Estimated by a model fitted to DFT

compound	space group	case	method	remark	result
diamond-cubic silicon	Fd-3m	diffusion of interstitial As, net charge 0	ML-predicted DFT-HSE06	-	migration barrier 0.26 eV
wurtzite gallium nitride	P63mc	defect pair of a Sb dopant on a Ga site and a B dopant on a Ga site	estimated DFT-HSE06	shallow levels aren't counted	(0/2+) CTL below the CBM 0.04 eV
HfZrO4 (HZO)	Pc	defect pair of a Sc dopant on a Zr site and a La dopant on a Hf site, alloy with ordered site occupancy	surrogate DFT-HSE06	shallow levels aren't counted	(0/+) CTL above the VBM 0.65 eV
β-gallium(III) oxide	C2/m	defect pair of the Ga self-interstitial and a F dopant on an O site	ML-DFT-HSE06	-	association energy (energy cost of separating the pair) for F_{O}• + Ga_{i}• -> (F_{O}-Ga_{i})•• -0.11 eV
argutite (germania)	-	defect pair of the Cl interstitial and an As dopant on a Ge site	estimated DFT-HSE06	-	association energy (energy cost of separating the pair) for As_{Ge}• + Cl_{i}• -> (As_{Ge}-Cl_{i})•• -0.27 eV
diamond-cubic germanium	-	defect pair of the Be interstitial and a substitutional N dopant	ML-predicted DFT-HSE06	-	association energy (energy cost of separating the pair) for Fermi level in the middle of the gap 2.26 eV
monoclinic HfO2	P21/c	As on Hf's site next to Nb on Hf's site	ML-DFT-HSE06	-	association energy (energy cost of separating the pair) for As_{Hf}′ + Nb_{Hf}• -> (As_{Hf}-Nb_{Hf})× 0.42 eV
cubic scandia	-	defect pair of the Na interstitial and a P dopant on an O site	ML-DFT-HSE06	-	association energy (energy cost of separating the pair) for P_{O}••••••• + Na_{i}• -> (P_{O}-Na_{i})•••••••• -1.2 eV
wurtzite aluminum nitride	-	defect pair of a Sb dopant on an Al site and a Ga dopant on an Al site	ML-predicted DFT-HSE06	shallow levels aren't counted	(2-/0) CTL above the VBM 5.38 eV
α-aluminum oxide	-	defect pair of a Mg dopant on an Al site and an In dopant on an Al site	ML-predicted DFT-HSE06	shallow levels aren't counted	(0/+) CTL above the VBM 0.3 eV
ZB gallium arsenide	-	defect pair of a Te dopant on an As site and a Br dopant on an As site	ML-DFT-HSE06	-	association energy (energy cost of separating the pair) for Br_{As}•• + Te_{As}• -> (Br_{As}-Te_{As})••• -0.53 eV
4H-silicon carbide	-	defect pair of a La dopant on a Si site and a F dopant on a Si site	surrogate DFT-HSE06	shallow levels aren't counted	(-/0) CTL above the VBM 2.13 eV
rock-salt magnesium oxide	Fm-3m	diffusion of interstitial Cr, net charge 0	estimated DFT-HSE06	-	migration barrier 0.36 eV
cubic Y2O3	Ia-3	Ga on Y's site next to a vacancy of Y	surrogate DFT-HSE06	shallow levels aren't counted	(0/+) CTL above the VBM 1.06 eV
β-Si3N4	P63/m	Be on Si's site next to interstitial Cr	estimated DFT-HSE06	shallow levels aren't counted	(+/2+) CTL above the VBM 0.56 eV
zircon (ZrSiO4)	-	defect pair of a Ga dopant on an O site and a B dopant on a Zr site	surrogate DFT-HSE06	-	association energy (energy cost of separating the pair) for B_{Zr}′ + Ga_{O}••••• -> (B_{Zr}-Ga_{O})•••• 4.45 eV
monoclinic ZrO2	P21/c	Sn on Zr's site next to Ti on Zr's site	ML-estimated DFT-HSE06	-	association energy (energy cost of separating the pair) for Sn_{Zr}× + Ti_{Zr}′ -> (Sn_{Zr}-Ti_{Zr})′ 0.05 eV
h-boron nitride	-	defect pair of an Y dopant on a B site and a Sn dopant on a B site	estimated DFT-HSE06	-	association energy (energy cost of separating the pair) for Sn_{B}• + Y_{B}• -> (Sn_{B}-Y_{B})•• -0.04 eV
zinc-blende gallium phosphide	F-43m	diffusion of interstitial Ge, doubly positive	ML-estimated DFT-r2SCAN	-	migration barrier 1.39 eV
InGaZnO4 (IGZO)	P2/m	defect pair of a Na dopant on an In site and a F dopant on an O site, alloy with ordered site occupancy	ML-predicted DFT-HSE06	-	association energy (energy cost of separating the pair) for neutral defects 3.31 eV
bixbyite indium(III) oxide	Ia-3	defect pair of a Mo dopant on an In site and a Mo dopant on an In site	surrogate DFT-HSE06	-	association energy (energy cost of separating the pair) for Mo_{In}•• + Mo_{In}•• -> (Mo_{In}-Mo_{In})•••• -1.11 eV
cubic BAs	F-43m	As on B's site next to interstitial Cl	ML-DFT-HSE06	shallow levels aren't counted	(0/+) CTL above the VBM 1.43 eV
alpha-quartz silica	P3221	defect pair of the K interstitial and a vacancy on the O sublattice	estimated DFT-HSE06	-	association energy (energy cost of separating the pair) for V_{O}× + K_{i}′ -> (V_{O}-K_{i})′ 0.87 eV
zircon-type hafnium silicate	-	defect pair of a W dopant on a Hf site and a Si-on-Hf antisite defect	estimated DFT-HSE06	shallow levels aren't counted	(0/+) CTL above the VBM 3.75 eV
wurtzite zinc oxide	P63mc	defect pair of the Ni interstitial and an Ag dopant on a Zn site	estimated DFT-HSE06	shallow levels aren't counted	(0/+) CTL below the CBM 1.12 eV
zinc-blende aluminum arsenide	-	defect pair of the Ni interstitial and the Li interstitial	surrogate DFT-HSE06	-	association energy (energy cost of separating the pair) for Li_{i}• + Ni_{i}• -> (Li_{i}-Ni_{i})•• -0.26 eV
CuAu-I ordered InGaAs2	P-4m2	defect pair of the Ni interstitial and an Y dopant on an In site, alloy with ordered site occupancy	ML-estimated DFT-HSE06	shallow levels aren't counted	(0/+) CTL above the VBM 0.12 eV